compound, space group, system, functional, result
Ba2In2Te3, R-3m, -, ML-HSE06, predicted energy gap 1.23 eV
MgZnS2, Pmn21, (010) face, an ML model of the study of adsorption in HSE06+D4 (starting from r²SCAN's structures), energy of adsorption of oxygen from D4-corrected HSE06 1.84 eV
LaH2 on InAlAs2(001), -, -, ML-r2SCAN, interfacial energy per unit area (γ_int) -0.86 J/m²
Ba3SrZn2Hg2O8, I4/m, "O diffusing interstitially, ion charge: -2, path: the easiest", ML-r²SCAN on a learned potential's paths, migration energy ΔEm 0.99 eV